Surrogate-model predictions

[ML-estimated r2SCAN] CdTe, diffusion of interstitial Ge, q=0: migration barrier = 0.58 eV